# Properties predicted by machine learning for possibly hypothetical materials

ML-r²SCAN run on Zr2RuAg (P4/mmm) finished: real part of the dielectric function at 633 nm = -2
ML-r²SCAN run on Cu6SiPd4 (Cm) finished: real part of the dielectric function at 633 nm = -9